Values estimated by a neural network

compound  functional  remark  result
non-crystalline TiB (atomic ratio Ti:B = 57:43)  ML-r2SCAN meta-GGA  a learned potential made the glass  density (d) 4.5 g/cm3
amorphous Ta0.9Be0.1O2.01N0.22 on GaN  ML-r2SCAN with hybrid band edges  a learned potential made the glass; this method failed a lab check  conduction band offset (Ta$_{0.9}$Be$_{0.1}$O$_{2.01}$N$_{0.22}$ relative to GaN) 1.1 eV